ZnWO$_4$(010)/t-HfO$_2$(100) junction
functional: ML-r2SCAN+rVV10 with HSE06 band edges
valence offset (film less substrate): -0.72 eV

Ba$_2$ZnAs$_2$(010)/CdZnTe$_2$(112) [zincblende (110)] junction
functional: ML-r2SCAN+rVV10 with HSE06 band edges
valence offset (film less substrate): 0.53 eV

GaAs(110)/Bi$_2$Te$_2$Se(0001) junction
functional: ML-r2SCAN+rVV10 with HSE06 band edges
valence offset (film less substrate): 0.33 eV

Ca$_2$SnO$_4$(101)/Cu$_2$GeSe$_3$(010) junction
functional: ML-r2SCAN+rVV10 with HSE06 band edges
valence offset (film less substrate): -2.63 eV

hexagonal ZnS(10-10)/NaCl(100) junction
functional: ML-r2SCAN+rVV10 with HSE06 band edges
valence offset (film less substrate): 1.96 eV

P-421m BaTe3(100) on P-3m1 HfSe2(0001)
functional: ML-r2SCAN+rVV10 with HSE06 band edges
valence offset (film less substrate): 0.02 eV

CdP$_2$(100)/AlInN$_2$(110) [wurtzite (10-10)] junction, coincidence cell 2
functional: ML-r2SCAN+rVV10 with HSE06 band edges
valence offset (film less substrate): 1.07 eV

Pmc21 ScAlN2(010) [wurtzite (10-10)] on F-43m InSb(110)
functional: ML-r2SCAN+rVV10 with HSE06 band edges
valence offset (film less substrate): -1.77 eV

MgSc$_2$S$_4$(110)/NaBr(100) junction
functional: ML-r2SCAN+rVV10 with HSE06 band edges
valence offset (film less substrate): 0.84 eV

Sb$_2$S$_3$(100)/CaTe(100) junction
functional: ML-r2SCAN+rVV10 with HSE06 band edges
valence offset (film less substrate): -1.07 eV

SiS$_2$(010)/Ge$_2$As$_2$Te$_5$(0001) junction
functional: ML-r2SCAN+rVV10 with HSE06 band edges
valence offset (film less substrate): -2.23 eV

MoO$_3$(100)/SnO$_2$(100) junction
functional: ML-r2SCAN+rVV10 with HSE06 band edges
valence offset (film less substrate): -0.82 eV

ZrS$_2$(0001)/Bi$_2$Sn$_2$O$_7$(110) junction
functional: ML-r2SCAN+rVV10 with HSE06 band edges
valence offset (film less substrate): 0.10 eV

Bi$_2$GeO$_5$(100)/trigonal Pr$_2$O$_3$(0001) junction, coincidence cell 3
functional: ML-r2SCAN+rVV10 with HSE06 band edges
remark: 4f levels left out
valence offset (film less substrate): -0.43 eV

ZnSe(110)/K$_2$HgO$_2$(001) junction
functional: ML-r2SCAN+rVV10 with HSE06 band edges
valence offset (film less substrate): -1.73 eV

Ar(111)/Rb$_2$Te(111) junction
functional: ML-r2SCAN+rVV10 with HSE06 band edges
valence offset (film less substrate): -7.03 eV

LaOCl(001)/IrAs$_3$(100) junction, coincidence cell 2
functional: ML-r2SCAN+rVV10 with HSE06 band edges
valence offset (film less substrate): -2.91 eV

InGaSb$_2$(100) [zincblende (110)]/AgBr(100) junction
functional: ML-r2SCAN+rVV10 with HSE06 band edges
valence offset (film less substrate): 1.27 eV

P63mc CdS(11-20) on Fm-3m CaS(100)
functional: ML-r2SCAN+rVV10 with HSE06 band edges
valence offset (film less substrate): 0.14 eV

Sr$_3$P$_2$O$_8$(0001)/FeSi(100) junction
functional: ML-r2SCAN+rVV10 with HSE06 band edges
valence offset (film less substrate): -3.08 eV

R-3m NaHoS2(0001) on Fm-3m PbSe(100)
functional: ML-r2SCAN+rVV10 with HSE06 band edges
remark: 4f levels left out
valence offset (film less substrate): -0.56 eV

Ia-3d Y3Al5O12(100) on I41/a CaMoO4(001)
functional: ML-r2SCAN+rVV10 with HSE06 band edges
valence offset (film less substrate): 0.53 eV

InGaAs$_2$(100) [zincblende (110)]/Si(110) junction, coincidence cell 2
functional: ML-r2SCAN+rVV10 with HSE06 band edges
valence offset (film less substrate): 0.06 eV

Pa-3 RuTe2(100) on R-3m RbTbSe2(0001)
functional: ML-r2SCAN+rVV10 with HSE06 band edges
remark: 4f levels left out
valence offset (film less substrate): -0.90 eV

Nb$_2$O$_5$(100)/Si$_3$Ge(112) [diamond structure (110)] junction
functional: ML-r2SCAN+rVV10 with HSE06 band edges
valence offset (film less substrate): -3.45 eV

WSe$_2$(0001)/GaPO$_4$(0001) junction
functional: ML-r2SCAN+rVV10 with HSE06 band edges
valence offset (film less substrate): 3.16 eV

trigonal GeO$_2$(10-10)/Cu$_2$ZnSnS$_4$(100) junction
functional: ML-r2SCAN+rVV10 with HSE06 band edges
valence offset (film less substrate): -3.30 eV

Sc$_4$C$_3$(100)/CdTe(110) junction
functional: ML-r2SCAN+rVV10 with HSE06 band edges
valence offset (film less substrate): 1.32 eV

Ar(111)/trigonal GeO$_2$(10-10) junction
functional: ML-r2SCAN+rVV10 with HSE06 band edges
valence offset (film less substrate): -1.22 eV

Mg$_2$Sn(110)/hexagonal CdSe(10-10) junction
functional: ML-r2SCAN+rVV10 with HSE06 band edges
valence offset (film less substrate): 1.84 eV

CuBSe$_2$(103)/BaF$_2$(110) junction
functional: ML-r2SCAN+rVV10 with HSE06 band edges
valence offset (film less substrate): 3.15 eV

R3m ZrCl2(0001) on P4/nmm LaCuOSe(100)
functional: ML-r2SCAN+rVV10 with HSE06 band edges
valence offset (film less substrate): 0.04 eV